Formula  Functional  Remark  Electron barrier from the first layer into the second [eV]
GaAs₁₋ₓPₓ (x = 0.5)–In₀.₄₃₇₅Al₀.₃₇₅Ga₀.₁₈₇₅As₀.₇₅Sb₀.₂₅ heterointerface, pseudomorphic on In₀.₅Ga₀.₅P(001)  ML-HSE06+SOC  this method failed a lab check  -0.2
InAs–HgₓCd₁₋ₓS (x = 0.1875) heterointerface, pseudomorphic on InAs₀.₃₁₂₅P₀.₆₈₇₅(110)  ML-HSE06+SOC  this method failed a lab check  0.0
GaAs₁₋ₓPₓ (x = 0.5)–AlₓGa₁₋ₓAs (x = 0.75) heterointerface, pseudomorphic on InP(001)  ML-HSE06+SOC  this method failed a lab check  0.2
In₀.₀₆₂₅Al₀.₃₇₅Ga₀.₅₆₂₅Sb–CdₓMg₁₋ₓSe (x = 0.1875) heterointerface, pseudomorphic on GaSb(001)  ML-HSE06+SOC  this method failed a lab check  -0.3
GaAs₁₋ₓSbₓ (x = 0.125)–AlₓGa₁₋ₓAs (x = 0.375) heterointerface, pseudomorphic on GaAs(001)  ML-HSE06+SOC  this method failed a lab check  0.3
InₓAl₁₋ₓP (x = 0.9375)–AlAs₁₋ₓSbₓ (x = 0.125) heterointerface, pseudomorphic on AlSb(001)  ML-HSE06+SOC  this method failed a lab check  0.3
InAs–InₓAl₁₋ₓSb (x = 0.75) heterointerface, pseudomorphic on InAs(001)  ML-HSE06+SOC  this method failed a lab check  1.1
AlAs–In₀.₁₂₅Al₀.₆₈₇₅Ga₀.₁₈₇₅As₀.₇₅Sb₀.₂₅ heterointerface, pseudomorphic on GaAs(001)  ML-HSE06+SOC  this method failed a lab check  0.1
In₀.₆₂₅Al₀.₃₇₅As₀.₃₇₅Sb₀.₆₂₅–GaAs₁₋ₓSbₓ (x = 0.4375) heterointerface, pseudomorphic on GaSb(001)  ML-HSE06+SOC  this method failed a lab check  -0.4
In₀.₄₃₇₅Ga₀.₅₆₂₅P₀.₅₆₂₅Sb₀.₄₃₇₅–AlAs₁₋ₓSbₓ (x = 0.875) heterointerface, pseudomorphic on InP(110)  ML-HSE06+SOC  this method failed a lab check  0.2
GaSb/In0.5Al0.5Sb on GaSb(001)  ML-HSE06+SOC  this method failed a lab check  0.4
In0.25Al0.0625Ga0.6875N/In0.1875Al0.8125N on Al0.875Ga0.125N(0001)  ML-HSE06+SOC  this method failed a lab check  0.9